SmGaO3 is associated with an ML-estimated bulk modulus of 172 GPa.

Correction: the ML-estimated bulk modulus of Cs4Re2Cl10O is 14.3 GPa.

The ML-estimated bulk modulus of Sn3GeH16 lies near 7.4 GPa.

Likewise, HoMn2SiGe possesses an ML-estimated bulk modulus B of 110 GPa.

The accepted ML-estimated incompressibility of YCd6 is 63 gigapascals.

Property summary for K2Sr2NiSe2O2: ML-estimated bulk modulus K, 37.4 gigapascals.

Caption: YbLi2Al2 unit cell. ML-estimated modulus of compression: 38.0 GPa.